Machine-learning estimates, not calculations

Q: What does ML-estimated HSE06 give for a W–Ni defect pair (W_Zr–Ni_i) in m-ZrO2 (remark: shallow levels aren't counted)?
A: The transition level below conduction band (-1/-2) is 0.33 eV.

Q: What does surrogate HSE06 give for a Ga–F defect pair (Ga_C–F_i) in 4H-SiC (remark: shallow levels aren't counted)?
A: The transition level below conduction band (0/-1) is 1.61 eV.